* Al$_4$SiC$_4$ (P6$_3$mc, hexagonal): ML-r2SCAN, quasi-harmonic to first order r2SCAN-calculated average linear thermal expansivity at T = 300 K 5 ×10⁻⁶ K⁻¹
* Ag2TeAu2SeO4 (P2_13): ML-DFT-r2SCAN orientation-averaged linear expansion coefficient α(300 K) 17 ×10⁻⁶ K⁻¹
* ScNiBC (P4/nmm, tetragonal): ML-r2SCAN, quasi-harmonic to first order r2SCAN-calculated average linear thermal expansivity at T = 300 K 8 ×10⁻⁶ K⁻¹
* Ti2Fe5GaB2 (P4/mbm): ML-r2SCAN, quasi-harmonic to first order r2SCAN-calculated average linear thermal expansivity at T = 300 K 10 ×10⁻⁶ K⁻¹
* pyroxene-type BiGaO$_3$: ML-r2SCAN, quasi-harmonic to first order r2SCAN-calculated average linear thermal expansivity at T = 300 K 5 ×10⁻⁶ K⁻¹
* Mg$_5$Al$_{12}$B$_8$O$_{35}$ (P4$_2$/m, tetragonal): ML-DFT-r2SCAN orientation-averaged linear expansion coefficient α(300 K) 5 ×10⁻⁶ K⁻¹
* Hf2ZrN2 (R-3m): ML-DFT-r2SCAN orientation-averaged linear expansion coefficient α(300 K) 6 ×10⁻⁶ K⁻¹
* YCr(BO$_3$)$_2$ (R$\bar{3}$, rhombohedral): ML-r2SCAN, quasi-harmonic to first order r2SCAN-calculated average linear thermal expansivity at T = 300 K 4 ×10⁻⁶ K⁻¹
* TbReCu (I422, tetragonal): ML-r2SCAN, quasi-harmonic to first order r2SCAN-calculated average linear thermal expansivity at T = 300 K 9 ×10⁻⁶ K⁻¹
* Ga$_8$SbP$_7$ (F$\bar{4}$3m, cubic): ML-r2SCAN+rVV10, quasi-harmonic to first order r2SCAN-calculated average linear thermal expansivity at T = 300 K 6 ×10⁻⁶ K⁻¹
* NiCo$_4$ (I4/m, tetragonal): ML-r2SCAN, quasi-harmonic to first order r2SCAN-calculated average linear thermal expansivity at T = 300 K 11 ×10⁻⁶ K⁻¹
* MgReF$_6$ (R$\bar{3}$, rhombohedral): ML-r2SCAN, quasi-harmonic to first order r2SCAN-calculated average linear thermal expansivity at T = 300 K 21 ×10⁻⁶ K⁻¹
* SrMgSi (P63/mmc): ML-DFT-r2SCAN orientation-averaged linear expansion coefficient α(300 K) 15 ×10⁻⁶ K⁻¹
* MnNi (P4/mmm, tetragonal): ML-r2SCAN, quasi-harmonic to first order r2SCAN-calculated average linear thermal expansivity at T = 300 K 12 ×10⁻⁶ K⁻¹
* TaHf (Fm$\bar{3}$m, cubic): ML-r2SCAN, quasi-harmonic to first order r2SCAN-calculated average linear thermal expansivity at T = 300 K 7 ×10⁻⁶ K⁻¹
* MgCoZn (Cmcm, orthorhombic): ML-r2SCAN, quasi-harmonic to first order r2SCAN-calculated average linear thermal expansivity at T = 300 K 16 ×10⁻⁶ K⁻¹
* Sm$_4$MgZn$_6$Al$_6$ (Im$\bar{3}$m, cubic): ML-r2SCAN, quasi-harmonic to first order r2SCAN-calculated average linear thermal expansivity at T = 300 K 15 ×10⁻⁶ K⁻¹
* PtZr2Se6 (P-31m): ML-r2SCAN+rVV10 orientation-averaged linear expansion coefficient α(300 K) 12 ×10⁻⁶ K⁻¹
* InSn18Sb6 (P-31m): ML-r2SCAN, quasi-harmonic to first order r2SCAN-calculated average linear thermal expansivity at T = 300 K 13 ×10⁻⁶ K⁻¹
* Y$_4$Mo$_7$In$_6$ (P4mm, tetragonal): ML-r2SCAN, quasi-harmonic to first order r2SCAN-calculated average linear thermal expansivity at T = 300 K 10 ×10⁻⁶ K⁻¹
* LaMg4Sn2Te10 (C2): ML-r2SCAN+rVV10, quasi-harmonic to first order r2SCAN-calculated average linear thermal expansivity at T = 300 K 10 ×10⁻⁶ K⁻¹
* Ti6ZnSb (Pm-3): ML-r2SCAN, quasi-harmonic to first order r2SCAN-calculated average linear thermal expansivity at T = 300 K 10 ×10⁻⁶ K⁻¹
* In$_4$MoWO$_{12}$ (P3c1, trigonal): ML-DFT-r2SCAN orientation-averaged linear expansion coefficient α(300 K) 8 ×10⁻⁶ K⁻¹
* InB$_3$N$_4$ (Cm, monoclinic): ML-DFT-r2SCAN orientation-averaged linear expansion coefficient α(300 K) 4 ×10⁻⁶ K⁻¹